Learned estimates of DFT results for known or invented materials:

## Al4GeSb2Te [I-42m]
ML-r2SCAN+rVV10 results
mean lattice thermal conductivity with one isotope of each element at 300 K by the Boltzmann equation in r2SCAN: 30.6 W/(m K)

## Zn3Ni9(PO4)8 [P-1]
ML-r2SCAN+U results
predicted band gap: 3.78 eV

## glassy In-Zr-Ga-Sn-O (cation ratio In:Zr:Ga:Sn = 51:24:16:9)
ML-r²SCAN results
remark: a learned potential made the glass
static dielectric constant: 16.9

## SrCaFe2Bi2O12 [C2/c]
ML-r2SCAN+U+rVV10 results
predicted band gap: 1.05 eV

## GdFe2B2 [Fddd]
ML-GGA-PBEsol results
phonon-limited resistivity at 300 K: 49 μΩ cm

## KHf2Te6 [C2/m]
ML-r2SCAN+rVV10 results
plasma frequency: 2.30 eV

## glassy Ta36.3O9.6N54.1
ML-r2SCAN+rVV10 results
remark: a learned potential made the glass
formation energy: -1.56 eV/atom

## Mg4NiCo3Si8O24 [P1]
ML-r²SCAN results
shear modulus: 70 GPa

## Pt3W on amorphous Al2O3
ML-r²SCAN results
remark: a learned potential made the glass; this method failed a lab check
effective work function: 5.01 eV

## glassy germanium-arsenic-selenium-sulfur (51 at.% Ge, 13 at.% As, 17 at.% Se and 19 at.% S)
ML-r2SCAN+rVV10 results
remark: a learned potential made the glass
formation energy: -0.06 eV/atom

## barium trisulfide [P-421m], tellurium dopant on a sulfur site
ML-HSE results
remark: further charges may be stable
transition level above valence band (+1/0): 0.24 eV

## Hf2TiO6 [P4bm]
ML-r²SCAN results
mean electron effective mass: 4.7 m_e